Estimates, from a fitted model

For each compound: ML-estimated band gap [eV]; ML-estimated melting temperature T_m [K]
Mn2Se0.3Si0.7O4: 4.2 1486
BeSiAs2: 1.7 1697
Ge3As2: 0.78 769
TiCs2TeSe6: 1.3 895
Tl3NO3: 2.0 554
Nb0.8Ta0.2NO: 2.0 1958
P21/c NaAs: 1.1 852
SnCd11Na2Se12S2: 1.7 1225
NaZnBO3: 3.2 1267
K0.06Na0.94GdS2: 3.7 1793
SbSF: 2.4 707
NiY2SrO5: 2.5 2280
AuI3: 1.0 504
Al4Ge3Pb2O14: 4.6 1500
Tl4PbTe2.8Bi0.2: 0.27 847
Si0.87V0.13O2: 3.6 1456
Sc2BP3O12: 6.6 1537
P-1 Bi4Nb2O11: 2.7 1429
C2/m Nb2PdS6: 0.8 1440
Yb2RbPSe7: 1.4 1147
NiO0.5S0.5: 1.1 1576
Ag2HfF2(SeO3)2: 3.2 873
Ba(CaN)2: 2.1 1495
Cs3Bi0.04Sb1.96Cl9: 2.9 886